Surrogate-model predictions for real and hypothetical materials:

ML-r2SCAN run on PdZn/4H-SiC (0001̄) contact finished: interface energy = 1.7 J/m2
ML-r2SCAN run on Rh/SiGe (110) contact finished: interface energy = -3.3 J/m2
ML-r2SCAN run on Re₂P/Ge (111) contact finished: interface energy = 1.4 J/m2
ML-r2SCAN run on Sb/GaP (110) contact finished: interface energy = 0.7 J/m2
ML-r2SCAN run on Eu/AlN (0001̄) contact finished: interface energy = 1.1 J/m2
ML-r2SCAN run on ZrCr₂/c-BN (001) contact finished: interface energy = 3.0 J/m2
ML-r2SCAN run on V₂Ga₅/diamond (001) contact finished: interface energy = 4.0 J/m2
ML-r2SCAN run on Zr₃Si₂/CdSe (101̄0) contact finished: interface energy = -0.1 J/m2